crystal  symmetry  method  predicted band-gap energy [eV]
ZnCo6NiS8  #164  ML-HSE  0.08
ZnSc2HfN4  #10  ML-HSE  1.61